Approximate values: calculated results with some random noise added.

In this work, the metastable charge-state transition level (−1/0) under the CBM for the (Ag_Zn + v_S) complex in zincblende zinc sulfide at the approximate DFT-HSE06 level is 2.4 eV.
The table lists the approximate r2SCAN+rVV10 with HSE06 band edges band offset CBM(Mo0.75W0.25Te2) − CBM(WTeS) for the Mo0.75W0.25Te2/WTeS vdW heterojunction as 0.11 eV.
The short answer is that the approximate PBE0 pairing energy (C_O[+3] + Zr_Hf[0] → (C_O–Zr_Hf)[+3], isolated defects minus complex) for the (C_O + Zr_Hf) complex in hafnium oxide (HfO2) (Pca21, orthorhombic) is -0.15 eV.
When B on Si's site next to P on Si's site in alpha-quartz SiO2 (P3221) (remark: the host may rearrange around B_Si–P_Si(-2)) is treated with approximate DFT-HSE06, the pairing energy (B_Si[−1] + P_Si[−1] → (B_Si–P_Si)[−2], isolated defects minus complex) is -0.22 eV.
In this work, the pairing energy (Fermi level in the middle of the gap, isolated defects minus complex) for the (Mo_W + v_W) complex in 2H-tungsten diselenide at the approximate DFT-HSE06 level is about -0.15 eV.
The approximate DFT-HSE06 result for the metastable charge-state transition level (+5/+6) referenced to the VBM of the (C_O + C_O) complex in corundum (alumina) (remark: C_O–C_O(+6) may not be converged; a level of C_O–C_O may be missing) is 0.98 eV.
The entry for As on Si's site next to interstitial C in 4H-SiC (P63mc) records the approximate DFT-HSE06 pairing energy (neutral defects, isolated defects minus complex) as 0.9 eV.
In the approximate r2SCAN with HSE06 band edges description of NiAs2 in contact with SiGe(110) (remark: this method failed its lab check), the Schottky barrier to the conduction band is 0.5 eV.
For reference, the approximate r2SCAN+rVV10 with HSE06 band edges band offset VBM(MoSe2) − VBM(BN) for BN on MoSe2 (remark: this method failed a lab check: barrier for holes) is 1.47 eV.
Within the approximate DFT-HSE06 approximation, the 2D migration barrier in the (1 0 0) plane for Br migration by the interstitial mechanism in HfO2 (P21/c, monoclinic, charge -1) (remark: The r2SCAN search in 240 sites also met a path whose top is at only about 1.2 eV) takes the value about 1.26 eV.
With approximate DFT-HSE06, the pairing energy (neutral defects, isolated defects minus complex) for the (F_O + Si_Ga) complex in IGZO (InGaZnO4) (P2/m, monoclinic, long-range-ordered alloy) is about 0.05 eV.
Property: segregation energy E_seg from the In0.5Al0.5As interior; system: boron substituted for aluminum or indium at the interface between In0.5Al0.5As and the InP(001) substrate (0.72·10¹⁴ at./cm²); approximate DFT-r2SCAN value: about -0.32 eV.
With approximate DFT-r2SCAN, the charge-state transition level (0/+1) referenced to the VBM for C on O's site next to interstitial Li in monoclinic HfO2 (P21/c) is 1.8 eV.
The approximate DFT-r2SCAN data give the Q_d for vacancy-mediated Ti diffusion on the W sublattice in bcc tungsten as about 5.7 eV.
Approximate DFT-HSE06 | P interstitial migration in rhombohedral lithium tantalate (q=+5) (remark: In r2SCAN a form with the displaced host atom further from the guest, or the host further rearranged, lies up to 1.1 eV below the lowest compact form; The lowest form's or the saddle's largest moves, in the smaller cell and then in HSE06, add up to over 0.8 Å, so HSE06's value is less sure) | 3D migration barrier | about 2.82 eV
